Estimates, from a fitted model

For each compound: ML-estimated Young's modulus [gigapascals]; ML-estimated thermal conductivity [W/m·K]
Er<sub>0.38</sub>Tm<sub>0.62</sub>PO<sub>4</sub> 170 5.8
Fe2Si2O7 170 7.5
Zr<sub>2</sub>YCo<sub>2</sub>BGe<sub>2</sub> 200 9.2
TiSiO<sub>4</sub> 240 6.1
GdNdGa 69 5.6
MgO0.9S0.1 260 13.0
BaCa4Ga2As6 75 1.20
Er<sub>0.667</sub>Y<sub>0.2001</sub>Tb<sub>0.4669</sub>Lu<sub>0.667</sub>Si<sub>2</sub>O<sub>7</sub> 170 3.54
Y<sub>7</sub>Fe<sub>6</sub> 78 3.19
TiSn<sub>2</sub> 140 27.3
Ca2YRuO6 (Fm-3m) 180 3.29
Cr0.3Zr0.7 (Im-3m) 76 7.0
HfBiRh 150 5.4
Sc0.9Yb1.1Si2O7 200 4.70
MnSb<sub>0.98</sub>As<sub>0.02</sub> (Pnma, no. 62) 79 8.8
Mg3B4N6 160 15.1
Nb<sub>2</sub>PbC (P6<sub>3</sub>/mmc, no. 194) 180 25.0
CoAsPd 130 12.3
Zr<sub>3</sub>SiC<sub>3</sub>W 320 18.1
S<sub>0.94</sub>C<sub>0.06</sub> 14 1.78
NbTiO (Im-3m, no. 229) 260 20.4
Ge<sub>0.9</sub>Sn<sub>0.1</sub>S 48 1.07
CeCa<sub>2</sub>Si<sub>2</sub> 80 2.29
In<sub>2</sub>Hf<sub>2</sub>O<sub>7</sub> 240 2.09